compound  space group  case  functional  remark  result
a-HfO<sub>2</sub> with a W<sub>3</sub>C metal gate  -  -  ML-r²SCAN  a learned potential made the glass; this method failed a lab check  effective work function of the metal on the dielectric 4.0 eV
NiBaSeSO<sub>8</sub>  P-1  migration of the Ba vacancy, ion charge: 2, path: the easiest  ML-HSE06 on a learned potential's paths  -  E<sub>mig</sub> 1.8 eV
LuRbF<sub>4</sub>  Pnma  Rb<sub>Lu</sub>, at the defect's most favorable μ limit  ML-r2SCAN with HSE06 band edges  further charges may be stable  formation energy with the Fermi level at midgap -0.7 eV
U<sub>2</sub>Ta<sub>5</sub>  I4/mmm  (001) slab  ML-r²SCAN  -  vacuum work function 3.3 eV